Surrogate-model predictions

## polar orthorhombic HfO2 in Pca21, vacancy–oxygen complex (VO–OHf)
surrogate HSE06 results
remark: shallow levels aren't counted
(2+/0) level's depth below the conduction band minimum: 3.34 eV